Machine-learning estimates, not calculations

formula; space group; system; method; remark; result
α-quartz SiO2; P3221; C at a Si site paired with Y in place of one Si atom; ML-HSE06; shallow levels aren't counted; charge transition level (+1/0) below the conduction band minimum 6.72 eV
polar orthorhombic HfO2; -; Mo_Hf substitutional defect with substitutional Zr on the Hf site as its nearest neighbour; ML-predicted HSE06; shallow levels aren't counted; energy of the -2/-3 transition below the conduction band bottom 0.89 eV
4H-SiC; -; nearest-neighbor pair of a potassium atom occupying a silicon site and substitutional bromine on the silicon sublattice; surrogate HSE06; shallow levels aren't counted; ε(-1/-2) measured down from the conduction band edge 0.9 eV
silicon; -; Sr-on-Si substitution in the first coordination shell of Fe at an interstitial site; ML-HSE06; shallow levels aren't counted; distance of the +1/0 level below the conduction band 0.58 eV
α-Al2O3; -; Sn_Al-Li_i pair; ML-predicted HSE06; shallow levels aren't counted; distance of the +2/0 level below the conduction band 2.91 eV
β-Si3N4; -; Sb at a site normally held by Si in the first coordination shell of the Ga-on-Si substitution; surrogate HSE06; shallow levels aren't counted; +1/0 level below the conduction band minimum 5.72 eV
β-Ga2O3; -; interstitial Be atom and the Sb_Ga substitutional defect on neighbouring sites; surrogate HSE06; shallow levels aren't counted; transition level below conduction band (+4/+2) 1.58 eV
diamond; -; F_C-Sn_C pair; ML-estimated HSE06; shallow levels aren't counted; transition level below conduction band (+1/0) 3.28 eV
InGaZnO4; P2/m; substitutional Al on the Zn site as a nearest neighbour of Si substituting for O, an ordered alloy; estimated HSE06; shallow levels aren't counted; transition level below conduction band (+7/+5) 2.14 eV
ZB InP; -; Ga_P substitutional defect in the first coordination shell of Li occupying one In site; ML-HSE06; shallow levels aren't counted; +2/0 level below the conduction band minimum 0.63 eV
rutile TiO2; P42/mnm; nearest-neighbor pair of an extra, interstitial Li atom and a F_O substitution; surrogate HSE06; shallow levels aren't counted; charge transition level (+2/+1) below the conduction band minimum 0.24 eV
HfZrO4; Pc; Zn-on-Hf substitution with the S_O substitutional defect as its nearest neighbour, an ordered alloy; estimated HSE06; shallow levels aren't counted; transition level below conduction band (+2/0) 3.3 eV
orthorhombic Si2N2O; -; Zn at a site normally held by Si immediately neighbouring one N atom in place of a host O atom; estimated HSE06; shallow levels aren't counted; ε(-1/-2) measured down from the conduction band edge 3.7 eV
ZB GaAs; -; F substituting for As as a nearest neighbour of a single B atom replacing Ga; surrogate HSE06; shallow levels aren't counted; CBM-referenced depth of ε(+2/0) 0.66 eV
wurtzite GaN; -; yttrium substituting for gallium next to a vacancy on the gallium site; estimated HSE06; shallow levels aren't counted; E_C − ε(-2/-3) 0.99 eV